Estimated by a model fitted to DFT

crystal; theory; remark; work of separation [J/m²]
MnPd(001)/ScAl3(110) interface; ML-predicted r²SCAN+rVV10; -; 3.44
HfH2(112)/BP(100) interface; ML-predicted r²SCAN+rVV10; this method failed a lab check: work of separation; 3
P-3m1 NiTe2(0001) on P63/mmc InSe(0001); ML-predicted r²SCAN+rVV10; this method failed a lab check: work of separation; 0.35
Nb(100)/TmAu(110) interface; ML-predicted r²SCAN+rVV10; -; 2.88
Cr3Si(100)/TiRu(110) interface; ML-predicted r²SCAN+rVV10; -; 4.67
YScO3(100)/BiFeO3(11-20) interface; ML-predicted r²SCAN+rVV10; -; 2.83
Ta2Se3(10-1)/RbBr(100) interface; ML-predicted r²SCAN+rVV10; this method failed a lab check: work of separation; 0.3
Fm-3m Pd(111) on Pm-3m TiTc(111); ML-predicted r²SCAN+rVV10; -; 5
Sr(001)–TiSi-terminated Ti5Si3(10−11) (Mn5Si3 type) interface; ML-predicted r²SCAN+rVV10; this method has passed no lab check, and failed one on pairs that react; 1.75
CuAu(110)/fcc Co(111) interface; ML-predicted r²SCAN+rVV10; -; 3.34
Cu(100)/ZnF2(100) interface; ML-predicted r²SCAN+rVV10; this method failed a lab check: work of separation; 0.57
I4/mmm MoSi2(001) on Fd-3m Ge(100); ML-predicted r²SCAN+rVV10; this method failed a lab check: work of separation; 1.88
InTe(110)/SrBi2O4(100) interface; ML-predicted r²SCAN+rVV10; this method failed a lab check: work of separation; 0.33
MgB2(10-10)/TbZn(100) interface; ML-predicted r²SCAN+rVV10; -; 3.61
Sr(111)–Ga2O3(100) (β-gallia structure) interface; ML-predicted r²SCAN+rVV10; this method failed a lab check: a work of adhesion's change between two substrates; 1.35
Tl(0001)/Ba2ZnBi2(010) interface; ML-predicted r²SCAN+rVV10; this method failed a lab check: work of separation; 0.69
Cd(0001)–LiCl(110) (rock salt type) interface; ML-predicted r²SCAN+rVV10; this method failed a lab check: a work of adhesion's change between two substrates; 0.33
PaAs(100)/MoP2(010) interface; ML-predicted r²SCAN+rVV10; -; 1.65
Dy(0001)/TiAl3(112) interface; ML-predicted r²SCAN+rVV10; -; 2.6
LuRh2(110)/ZnTe(110) interface; ML-predicted r²SCAN+rVV10; this method failed a lab check: work of separation; 1.9
NaLuS2(10-14)/Si(110) interface; ML-predicted r²SCAN+rVV10; -; 0.81
Pm-3m ScPd3(110) on Immm CsO(011); ML-predicted r²SCAN+rVV10; this method failed a lab check: work of separation; 0.61
Ta3N5(001)/CaCl2(010) interface; ML-predicted r²SCAN+rVV10; -; 0.57
Y2C(0001)/LaMg2(111) interface; ML-predicted r²SCAN+rVV10; -; 1.9